1. cubic U3As4 (space group No. 220), pair of As_U and U_As antisite defects, charge: 0: ML-r2SCAN+rVV10 antisite pair formation energy (nearby sites) 5.64 eV
2. amorphous La37Ti42Ni21: ML-DFT (r2SCAN) (remark: a learned potential made the glass; the modulus is about 15% above a fully relaxed glass's) Young's modulus 41.5 GPa
3. monoclinic Cs2Bi2V2WO12 (space group No. 15): ML-DFT (r2SCAN) high-frequency dielectric constant ε∞ (r2SCAN) 3.86
4. tetragonal ordered AlSb0.5P0.5 (space group No. 115), P_Al defect: ML-DD-RSH-CAM (remark: further charges may be stable) transition level ε(+/0) measured from the VBM 0.87 eV
5. TeSe2 (space group R-3m), F on Te's site: ML-hybrid DFT (HSE06) (remark: further charges may be stable) transition level ε(+/0) measured from the VBM 0.35 eV
6. Y3TiAl2Sn3Ru4 (space group Pm): ML-DFT (r2SCAN) bulk elastic modulus 115 GPa
7. triclinic Ba3Ge2Al6O16 (space group No. 2), Va_O⁰ defect, oxygen chemical potential at its upper limit: ML-DFT (r2SCAN) formation energy E_f 4.11 eV
8. MgCO3(10−14) (calcite structure)/Pt(001) interface: ML-r2SCAN+rVV10 (remark: this method failed a lab check) ideal work of separation (W_sep) 0.61 J m⁻²
9. monoclinic Rb3CeSb2Te6 (space group No. 12): ML-r2SCAN+rVV10 (remark: without LO-TO splitting) highest phonon wavenumber at q = 0 (without LO–TO splitting) 152 1/cm
10. cubic MnIn31P32 (space group No. 215): ML-DFT (r2SCAN) G 29.8 GPa
11. monoclinic KZnF4·H2O(10-1) surface (space group No. 15): ML-r2SCAN+U surface formation energy 0.30 J m⁻²
12. TiO2(100) [P42/mnm]/Cu2CdGeTe4(001) interface: ML-r2SCAN+rVV10 with HSE06 band edges band offset VBM(TiO2) − VBM(Cu2CdGeTe4) -2.90 eV